Estimates for ideal, clean interfaces

compound; functional; remark; result
tetragonal CuGaSe2 (110) with an orthorhombic NbB (001) overlayer; ML-estimated r2SCAN+rVV10; this method failed a lab check: work of separation; work of interfacial separation 1.97 J/m^2
Pm-3n Nb3Sn(100) on P-43m Cu3VS4(110); ML-estimated r2SCAN+rVV10; this method failed a lab check: work of separation; work of interfacial separation 2.22 J/m^2
R-3m SrCN2(11-20) on Pnnm RuAs2(010); ML-estimated r2SCAN+rVV10; -; work of interfacial separation 0.78 J/m^2
I4/mmm VNi3(101) on R-3m KPrO2(0001); ML-estimated r2SCAN+rVV10; this method failed a lab check: work of separation; work of interfacial separation 0.69 J/m^2
hexagonal NbN (10-10) with a hexagonal Ti3Al (0001) overlayer; ML-estimated r2SCAN+rVV10; -; work of interfacial separation 4.06 J/m^2
cubic K (100) with a cubic HfRu (111) overlayer; ML-estimated r2SCAN+rVV10; -; work of interfacial separation 1.19 J/m^2
monoclinic CuAl (001) with a cubic Al (100) overlayer; ML-estimated r2SCAN+rVV10; -; work of interfacial separation 3.1 J/m^2
orthorhombic LaYO3 (100) with an orthorhombic Cr3C2 (100) overlayer; ML-estimated r2SCAN+rVV10; this method failed a lab check: work of separation; work of interfacial separation 2.14 J/m^2
Ia-3 Mg3P2(110) on F-43m LiAlGe(110); ML-estimated r2SCAN+rVV10; -; work of interfacial separation 1.8 J/m^2
cubic PrMg2 (111) with a cubic NdSb (100) overlayer; ML-estimated r2SCAN+rVV10; -; work of interfacial separation 1.47 J/m^2
P63/mmc Hf(10-10) on Pmn21 Ag3PS4(010); ML-estimated r2SCAN+rVV10; this method failed a lab check: work of separation; work of interfacial separation 3.03 J/m^2
Ni (111)/TaN-terminated TaN (0001) (ε-TaN type); ML-estimated r2SCAN+rVV10; this method has passed no lab check, and failed one on pairs that react; work of separation (WoS) 2.8 J/m^2
hexagonal AlB2 (0001) with an orthorhombic Ru5Si3 (010) overlayer; ML-estimated r2SCAN+rVV10; -; work of interfacial separation 4.24 J/m^2
P63/mmc Dy(0001) on P63/mmc Ti3SiC2(10-12); ML-estimated r2SCAN+rVV10; -; work of interfacial separation 3.12 J/m^2
trigonal Rb2PtC2 (10-10) with an orthorhombic Ir2Si (001) overlayer; ML-estimated r2SCAN+rVV10; this method failed a lab check: work of separation; work of interfacial separation 0.68 J/m^2
tetragonal BaSrTi2O6 (110) [perovskite (100)] with a cubic Pb (100) overlayer; ML-estimated r2SCAN+rVV10; this method failed a lab check: work of separation; work of interfacial separation 0.57 J/m^2